Machine-learning estimates, not calculations

According to surrogate HSE06, a Ga atom occupying a N site beside Ca replacing an Al atom in wurtzite AlN (remark: shallow levels aren't counted) has a thermodynamic charge transition level (-1/-2) from the valence band of 4.25 eV.

At the estimated HSE06 level, the Hf_Ge-Te_Ge complex in diamond-cubic Ge (space group Fd-3m) (remark: shallow levels aren't counted) shows a ε(+2/0) − E_V of 0.74 eV.

According to ML-predicted HSE06, Be on Mo's site next to F on S's site in 2H-MoS2 (remark: shallow levels aren't counted) has a -1/-2 charge-state transition energy above the VBM of 0.74 eV.

According to estimated HSE06, a vacancy left by a missing N atom as a nearest neighbour of the F_N substitutional defect in h-BN (remark: shallow levels aren't counted) has a +2/+1 level relative to the VBM of 1.56 eV.

At the ML-HSE06 level, a nearest-neighbor pair of zinc substituting for carbon and oxygen replacing a carbon atom in cubic diamond (C) (remark: shallow levels aren't counted) shows a (-1/-2) level measured from the valence band maximum of 4.1 eV.

According to surrogate HSE06, a nearest-neighbor pair of Fe on the Ga site and a Br atom occupying a N site in alpha-GaN (remark: shallow levels aren't counted) has a ε(+2/+1) referenced to the valence band edge of 1.28 eV.

According to surrogate HSE06, the 1NN complex of H at an interstitial site with one Cl atom in an interstitial position in sapphire (Al2O3) (remark: shallow levels aren't counted) has a +2/+1 level, VBM-referenced of 2.82 eV.

According to surrogate HSE06, In on C's site next to interstitial vanadium (V, which isn't a vacancy) in 4H-SiC (space group P63mc) (remark: shallow levels aren't counted) has a (-1/0) thermodynamic transition level above the valence band edge of 2.94 eV.

At the surrogate HSE06 level, Al on Si's site next to Ga on Si's site in c-Si (remark: shallow levels aren't counted) shows a transition level for 0/-1 relative to the VBM of 0.41 eV.

According to estimated HSE06, Ta on Zn's site next to interstitial C in wurtzite ZnO (space group P63mc) (remark: shallow levels aren't counted) has an energy of the +2/+1 transition above the valence band top of 2.01 eV.

At the surrogate HSE06 level, Cl substituting for O paired with Si substituting for O in monoclinic ZrO2 (space group P21/c) (remark: shallow levels aren't counted) shows a transition level above valence band (+5/+3) of 2.64 eV.

At the estimated HSE06 level, a complex of an interstitial Cu atom and the Be-on-Si substitution at nearest-neighbour separation in α-quartz SiO2 (remark: shallow levels aren't counted) shows a (0/-1) level measured from the valence band maximum of 2.74 eV.

At the estimated HSE06 level, the nearest-neighbour pair of a single Ag atom replacing Hf and Na at an interstitial site in hafnon (HfSiO4) (remark: shallow levels aren't counted) shows a 0/-1 level, VBM-referenced of 1.27 eV.

At the ML-HSE06 level, a vacancy on the W sublattice and La occupying one W site side by side in 2H-WS2 (remark: shallow levels aren't counted) shows a -2/-3 charge-state transition energy above the VBM of 1.35 eV.

At the ML-predicted HSE06 level, B on the Cd sublattice next to an extra Li atom between lattice sites in sphalerite-type CdTe (remark: shallow levels aren't counted) shows a +2/0 thermodynamic level (from VBM) of 1.46 eV.

At the ML-HSE06 level, a La vacancy beside Te substituting for O in hexagonal La2O3 (space group P-3m1) (remark: shallow levels aren't counted) shows a transition level above valence band (+1/-1) of 2.37 eV.